Machine-learning estimates, not calculations

film of cubic RhSi(111) on hexagonal Zr(0001) by ML-estimated r²SCAN+rVV10 -> work of separation 4.73 J/m²
P-43m Cu3VS4(110) on Pnma NaMgF3(001) by ML-estimated r²SCAN+rVV10 -> work of separation 0.63 J/m²
film of pyrite-type CuS₂(100) on tetragonal MnAl(001) by ML-estimated r²SCAN+rVV10 -> work of separation 3.41 J/m²
film of bcc Ta(110) on AlB2-type YSi₂(11-20) by ML-estimated r²SCAN+rVV10 -> work of separation 3.35 J/m²
C2/m TiO(20-1) on Fm-3m BaO(100) by ML-estimated r²SCAN+rVV10 (remark: this method failed a lab check: work of separation) -> work of separation 1.4 J/m²
Pm-3m VTc(110) on Cmcm ScGe(010) by ML-estimated r²SCAN+rVV10 -> work of separation 3.07 J/m²
Hf(0001) on NiSi2(111) (fluorite structure) by ML-estimated r²SCAN+rVV10 (remark: this method has passed no lab check, and failed one on pairs that react) -> work of separation 3.67 J/m²
film of cubic TiW(100) [bcc (100)] on tetragonal YSi₂(001) by ML-estimated r²SCAN+rVV10 -> work of separation 3.74 J/m²
film of Zr(0001) on NaCl(110) (rock salt structure) by ML-estimated r²SCAN+rVV10 (remark: this method failed a lab check: a work of adhesion's change between two substrates) -> work of separation 0.89 J/m²
film of fcc Cu(110) on rhombohedral RbTbSe₂(10-14) by ML-estimated r²SCAN+rVV10 (remark: this method failed a lab check: work of separation) -> work of separation 0.97 J/m²
film of cubic Nb₃Ge(100) on anti-ThCr2Si2-type Gd₂BiO₂(001) by ML-estimated r²SCAN+rVV10 -> work of separation 2.95 J/m²
film of cubic AlP(100) on hexagonal CuAlO₂(10-10) by ML-estimated r²SCAN+rVV10 -> work of separation 1.18 J/m²
I41md NbAs(101) on P4/mbm Ta3B2(100) by ML-estimated r²SCAN+rVV10 -> work of separation 3.71 J/m²
film of tetragonal SnO₂(110) on cubic InSb(110) by ML-estimated r²SCAN+rVV10 -> work of separation 1.08 J/m²
film of CuZn(110) on C(110) (diamond structure) by ML-estimated r²SCAN+rVV10 (remark: this method failed its lab check) -> work of separation 2.97 J/m²
Pm-3m TmTl(110) on P21 HfZrO4(10-2) [ferroelectric hafnia (210)] by ML-estimated r²SCAN+rVV10 (remark: this method failed a lab check: work of separation) -> work of separation 1.86 J/m²
film of hcp Lu(10-10) on MAX-phase Zr₂InN(0001) by ML-estimated r²SCAN+rVV10 -> work of separation 3.02 J/m²
film of orthorhombic Sr₂In₂O₅(100) on hexagonal InGaO₃(11-20) by ML-estimated r²SCAN+rVV10 -> work of separation 1.75 J/m²
film of cubic ScAl₃(110) on half-Heusler NbFeSb(110) by ML-estimated r²SCAN+rVV10 (remark: this method failed a lab check: work of separation) -> work of separation 3.34 J/m²
Pm-3m TaIr3(100) on I41/a BaMoO4(001) by ML-estimated r²SCAN+rVV10 (remark: this method failed a lab check: work of separation) -> work of separation 2.08 J/m²
film of cubic YSe(100) on α-Pt₂Si(100) by ML-estimated r²SCAN+rVV10 -> work of separation 2.42 J/m²
film of cubic YPt₃(100) on 1T-PdTe₂(0001) by ML-estimated r²SCAN+rVV10 -> work of separation 2.22 J/m²
film of rock-salt InTe(110) on marcasite-type CuSe₂(010) by ML-estimated r²SCAN+rVV10 -> work of separation 0.51 J/m²
film of cubic ZrN(100) on antifluorite Mg₂Si(111) by ML-estimated r²SCAN+rVV10 (remark: this method failed a lab check: work of separation) -> work of separation 1.11 J/m²
film of rhombohedral CaPdF₆(01-12) on cubic Rb₂Se(111) by ML-estimated r²SCAN+rVV10 -> work of separation 0.94 J/m²
film of B2 PrMg(111) on tetragonal W₅Si₃(110) by ML-estimated r²SCAN+rVV10 -> work of separation 3.02 J/m²
film of trigonal MgO₂H₂(0001) on cubic SrO(100) by ML-estimated r²SCAN+rVV10 -> work of separation 0.92 J/m²
film of tetragonal ZnF₂(110) on cubic BAs(110) by ML-estimated r²SCAN+rVV10 -> work of separation 0.65 J/m²
film of B2 ErMg(111) on rhombohedral Bi(0001) by ML-estimated r²SCAN+rVV10 -> work of separation 2.14 J/m²
film of rhombohedral PtTe(0001) on tetragonal Ta₃B₂(100) by ML-estimated r²SCAN+rVV10 -> work of separation 2.05 J/m²
film of orthorhombic Pd₂B(010) on cubic SrS(100) by ML-estimated r²SCAN+rVV10 (remark: this method failed a lab check: work of separation) -> work of separation 1.07 J/m²
film of orthorhombic Cd₂GeAs₄(100) on rhombohedral Sb₂Te₃(0001) by ML-estimated r²SCAN+rVV10 -> work of separation 0.39 J/m²